Crystal & Symmetry & System & Theory & Remark & E$_{vac}$ − E$_{VBM}$ [eV] \\
\hline
Cd4 F10 Sr1 & I4/m & (110) facet, from the bulk band edges & ML-r2SCAN meta-GGA & - & 8.02 \\
NASICON-type SrTi$_{4}$(PO$_{4}$)$_{6}$ & - & (0001) facet, from the bulk band edges & ML-HSE06 hybrid DFT & - & 9.20 \\
Al1 O4 W1 & P2$_{1}$/c & (100) facet, from the bulk band edges & ML-r²SCAN+U & - & 6.63 \\
Cd1 Fe1 O6 Y2 & P2$_{1}$/c & (11$\bar{3}$) facet, from the bulk band edges & ML-HSE06 hybrid DFT & - & 6.51 \\
Fr3 K1 Li2 O8 V2 & P2$_{1}$ & (001) facet, from the bulk band edges & ML-r2SCAN meta-GGA & - & 4.60 \\
SrAgGe2O6 & C2/c & (110) surface, from the bulk band edges & ML-r2SCAN meta-GGA & - & 6.11 \\
Cu3 Ho4 La1 O12 & Im$\bar{3}$ & (301) facet, from the bulk band edges & ML-HSE06 hybrid DFT & 4f levels left out & 6.92 \\
double perovskite Ca$_{2}$CoTeO$_{6}$ & - & (10$\bar{1}$) facet, from the bulk band edges & ML-HSE06 hybrid DFT & - & 6.60 \\
CsAlF4 & P2/c & (010) surface, from the bulk band edges & ML-HSE06 hybrid DFT & - & 8.19 \\
Fe2 O3 & R$\bar{3}$c & (11$\bar{2}$3) facet, from the bulk band edges & ML-HSE06 hybrid DFT & - & 7.16 \\
Ba1 F6 Mn2 & P$\bar{3}$1m & (2$\bar{1}$$\bar{1}$2) facet, from the bulk band edges & ML-r²SCAN+U & - & 5.51 \\
Ga1 K1 Sb9 Te20 Y3 & Pc & (110) facet, from the bulk band edges & ML-HSE06 hybrid DFT & - & 5.05 \\
F1 Rb1 Se1 & C2/m & (11$\bar{2}$) facet, from the bulk band edges & ML-r2SCAN meta-GGA & - & 4.60 \\
K1 Nd1 O12 P4 & C2/c & (110) facet, from the bulk band edges & ML-HSE06 hybrid DFT & 4f levels left out & 8.17 \\
As1 At1 Au1 & P$\bar{1}$ & (01$\bar{1}$) facet, from the bulk band edges & ML-r2SCAN meta-GGA & - & 5.32 \\
Li2ZnGeO4 & Pmn21 & (010) surface, from the bulk band edges & ML-r2SCAN meta-GGA & - & 6.51 \\